# Approximate values from a learned model for possibly hypothetical materials (not first-principles results)

| formula | symmetry | method | vibrational free energy at 298 K [meV/atom] |
|---|---|---|---|
| ordered Mg₀.₅Zn₀.₅S | Cm | ML-DFT-r2SCAN | 2 |
| DyTm₃S₆ (dysprosium thulium sulfide) | P2₁/m | ML-DFT-r2SCAN | -15 |
| SrGa2Se4 | Cccm | ML-DFT-r2SCAN | -36 |
| La3AuSiSe7 | P63 | ML-r2SCAN+rVV10 | -38 |
| Cu₃Nb₂Se₈ (copper niobium selenide) | P3̄m1 | ML-r2SCAN+rVV10 | -31 |
| MgMnY₄Se₈ (magnesium manganese yttrium selenide) | F4̄3m | ML-DFT-r2SCAN | -35 |
| SrPtF₆ (strontium platinum fluoride) | R3̄ | ML-DFT-r2SCAN | 4 |
| Ca₂ErNbO₆ (calcium erbium niobium oxide) | P2₁/c | ML-DFT-r2SCAN | 30 |
| BiHS | P63/mmc | ML-DFT-r2SCAN | 29 |
| LuSc2BiO8 | Fddd | ML-r2SCAN+U | 37 |
| Sc₃AlNiO₇ (scandium aluminum nickel oxide) | P6₃cm | ML-r2SCAN+U | 53 |
| PdAlF₆ (palladium aluminum fluoride) | P1̄ | ML-r2SCAN+U | 34 |
| Cs3SbSe3 | P213 | ML-r2SCAN+rVV10 | -85 |
| H2 O4 U1 | P2₁2₁2₁ | ML-r2SCAN+rVV10 | 107 |
| Ho₃CuMgS₇ (holmium copper magnesium sulfide) | P6₃ | ML-DFT-r2SCAN | -12 |
| YNb3C3 | P42/mnm | ML-DFT-r2SCAN | 36 |
| TlSrAs | P4/nmm | ML-r2SCAN+rVV10 | -76 |
| Mg₂ReN₃ (magnesium rhenium nitride) | C2/c | ML-DFT-r2SCAN | 57 |
| Co3NiGe2 | P-3 | ML-DFT-r2SCAN | -9 |
| Nd4 O5 Se1 | P3̄m1 | ML-DFT-r2SCAN | 9 |
| CaRu2Al2B | P4/mmm | ML-DFT-r2SCAN | 16 |
| ordered Ta₂Si₀.₅Ge₀.₅O₇ | P1̄ | ML-DFT-r2SCAN | 55 |
| Ca₃Al₂Hg₂ intermetallic | Immm | ML-DFT-r2SCAN | -43 |
| LaBiHfO₆ (lanthanum bismuth hafnium oxide) | P312 | ML-DFT-r2SCAN | 24 |